Surrogate-model predictions

estimated r²SCAN+rVV10 gives the orthorhombic FeAl3Si2 (001)/tetragonal TiAl (001) interface an ideal work of separation (W_sep) of 4.1 J/m2.